Estimated by a model fitted to DFT

ML-r2SCAN+rVV10 run on Pm-3m SmRh(100) on a Pbcn W2C(111) substrate finished: W_sep = 4.62 J/m^2